Compound  Symmetry  Functional  Imaginary part of the interband dielectric function at 5 eV
cubic In-Rh-Pt-Zn compound In2RhPtZn6  Fm-3m  ML-r²SCAN  7.5